a CaZrO₃/AgTa₀.₇₅Sb₀.₂₅O₃ heterostructure, (001) orientation, at the in-plane lattice constant of KSbO₃ was studied in an ML model of a dielectric-dependent hybrid + SOC (remark: this method failed a lab check), where its conduction band step from CaZrO₃ to AgTa₀.₇₅Sb₀.₂₅O₃ equals -1.91 eV. Within ML-r²SCAN+rVV10, melt-quenched amorphous silicon aluminum boron oxynitride (Al/(Si+Al+B) = 0.32, B/(Si+Al+B) = 0.07, N/(N+O) = 0.58) (remark: a learned potential made the glass) is found to have a ρ of 2.88 g/cm^3. Ni₂STaTi (Pnma, orthorhombic) was studied in ML-DFT (r2SCAN), where its Drude plasma frequency calculated with r2SCAN equals 2.57 eV. The neutral V(S) defect in AsK₃S₄ (P-42₁c, tetragonal) (under sulfur-rich conditions) was studied in ML-r²SCAN+rVV10, where its energy of formation equals 1.03 eV. ScPt in contact with β-Ga₂O₃(100) was studied in ML-r²SCAN with HSE06 band edges (remark: this method failed a lab check), where its n-SBH equals 0.09 eV. AgCsMgO₇P₂ (Cmc2₁, orthorhombic) was studied in ML-DFT (r2SCAN), where its formation enthalpy equals -2.33 eV atom⁻¹. Pd₂Rh (C2/m, monoclinic) was studied in ML-DFT (r2SCAN), where its ωp equals 5.76 eV. Pt(111) on PbWO4(001) (scheelite structure) was studied in ML-r²SCAN+rVV10 with HSE06 band edges, where its n-SBH equals 2.17 eV. amorphous Fe76P13Bi11 was studied in ML-DFT (r2SCAN) (remark: a learned potential made the glass), where its ρ equals 7.97 g/cm^3. Within ML-r²SCAN+rVV10 with HSE06 band edges, the As(Se) defect in ordered ZnTe₀.₅Se₀.₅ (R3m, rhombohedral) (remark: further charges may be stable) is found to have a (-1/0) CTL above the VBM of 0.06 eV. As₃CaLiO₉ (P-1, triclinic) was studied in ML-DFT (r2SCAN), where its ion-clamped dielectric constant equals 3.00. Cs₃Sb(100) surface (Fm-3m, cubic) was studied in ML-r²SCAN+rVV10, where its ionization potential (IP) equals 1.63 eV. Within ML-r²SCAN+rVV10 with HSE06 band edges, ScSb(100)/K₂S₃(010), lattice match 3 (remark: this method failed a lab check) is found to have an n-SBH of 0.65 eV. ordered Cs₀.₅Rb₀.₅CaHfTaO₆ (P-4m2, tetragonal) was studied in ML-hybrid DFT (HSE06), where its predicted band gap equals 4.13 eV. Within ML-r²SCAN+rVV10, a film of CaTiO₃(001) on Ba₃SnO(100) (remark: this method failed a lab check) is found to have a work of separation W_sep of 1.22 J/m^2. Cs4Na3Mn3O10 (P4/m) was studied in ML-r²SCAN+U, where its formation enthalpy equals -1.79 eV atom⁻¹. Within ML-r²SCAN+rVV10 with HSE06 band edges, Os(10-10)/single-layer HfS₂ (remark: this method failed a lab check) is found to have an n-SBH of 0.56 eV. The O(As) defect in As₂CaSr₂ (P-3m1, trigonal) was studied in ML-hybrid DFT (HSE06) (remark: further charges may be stable), where its (0/+1) CTL above the VBM equals 1.34 eV. Within ML-DFT (r2SCAN), BiInS₃V (Cmcm, orthorhombic) is found to have a formation enthalpy of -0.70 eV atom⁻¹. CrCuO₆Ru (P-31c, trigonal) was studied in ML-DFT (r2SCAN), where its bulk modulus B0 equals 154 GPa. melt-quenched amorphous Si₀.₄₆La₀.₄₄Al₀.₁O₁.₇₃ was studied in ML-DFT (r2SCAN) (remark: a learned potential made the glass), where its formation energy per atom equals -3.34 eV atom⁻¹. CsNdO₂ (P6₃/mmc, hexagonal) was studied in ML-DFT (r2SCAN), where its effective mass of electrons equals 0.54 m₀. an Al₀.₇₅Ga₀.₂₅As/In₀.₅Ga₀.₅As₀.₀₆₂₅P₀.₉₃₇₅ heterostructure, (001) orientation, at the in-plane lattice constant of GaAs was studied in ML-HSE06 + SOC (remark: this method failed a lab check), where its conduction band step from Al₀.₇₅Ga₀.₂₅As to In₀.₅Ga₀.₅As₀.₀₆₂₅P₀.₉₃₇₅ equals -0.12 eV. Within ML-r²SCAN+rVV10, Te and O on each other's sites in MgSiTeO5 (C2/c) (charge: 0) is found to have an energy cost of swapping two nearby atoms of 6.53 eV.